Approximate values from a learned model for materials that may not exist (not first-principles results)

According to ML-r2SCAN meta-GGA, the (100) surface of Fe2PdW2N5 in I-4 has an adsorption energy of COOH by r2SCAN of -1.73 eV. According to an ML model of the study of adsorption in HSE06+D4 (starting from r²SCAN's structures), the (100) surface of Pd2Zn3Al in Fd-3m has an adsorption energy of OH by HSE06+D4 of -0.97 eV. At the ML-BEEF-vdW, on RPBE's structures level, a (01-1)-oriented surface of Rh2Sc3Te7S in #1 shows an adsorption energy of H by BEEF-vdW of 0.00 eV. At the ML-RPBE level, a (11-20)-oriented surface of WC-type ZrTe shows an adsorption energy of OH by RPBE of -1.77 eV. At the ML-BEEF-vdW, on RPBE's structures level, a (001)-oriented surface of Ba3Sc8Ni5N9 in #10 shows an adsorption energy of O by BEEF-vdW of -0.75 eV. At the ML-r2SCAN meta-GGA level, a (310)-oriented surface of HfZr4N4 in #87 shows an adsorption energy of H by r2SCAN of -0.76 eV. According to ML-RPBE, a (111)-oriented surface of ScFeTe6 in #225 has an adsorption energy of H by RPBE of 0.25 eV. According to an ML model of the study of adsorption in HSE06 (starting from r²SCAN's structures), a (010)-oriented surface of Ag2CuSiO4 in #7 has an adsorption energy of CO by HSE06 of -0.59 eV.